Properties predicted by machine learning for real and hypothetical materials (not first-principles results).

With ML-r2SCAN and r2SCAN+rVV10, we obtain for triclinic Ba2Y3AlGeTe9 (No. 2) an electronic contribution to the dielectric constant of 7.95.